ML estimates for real and hypothetical materials:

Q: What does ML-r2SCAN+U give for RbPaV₂Se₂O₁₃ in #14 (at 300 K)?
A: The κ_lat without phonon-isotope scattering is 0.87 W m⁻¹ K⁻¹.